A fitted model's guesses for possibly hypothetical materials (not first-principles results)

With ML-DFT-r2SCAN, we obtain for BiNb<sub>4</sub>S<sub>8</sub> in No. 194 a ΔH<sub>f</sub> of -1.17 eV/atom.
Calculations on In<sub>4</sub>Te<sub>4</sub>RuPtRh<sub>4</sub> in No. 1 with ML-r2SCAN+rVV10 yield a ΔH<sub>f</sub> of -0.42 eV/atom.
With ML-DFT-r2SCAN, we obtain for Ba4CuPtF14 in P2/c a ΔH<sub>f</sub> of -3.22 eV/atom.
With ML-DFT-r2SCAN, we obtain for Y<sub>3</sub>GeN in No. 221 a ΔH<sub>f</sub> of -1.13 eV/atom.